Output of a DFT surrogate for possibly hypothetical materials (not calculations):

compound; space group; functional; imaginary part of the interband dielectric function at 1.5 eV
Ga6LaMg; Amm2; ML-r2SCAN; 44.9